Surrogate-model predictions

Re (0001)/FeSi-type CoSi (110) stack
functional: estimated r2SCAN+rVV10
remark: this method has passed no lab check, and failed one on pairs that react
ideal work of separation (W_sep): 4.1 J/m2

cubic LuMg (110)/orthorhombic CrB4 (101) stack
functional: estimated r2SCAN+rVV10
separation work: 3.2 J/m2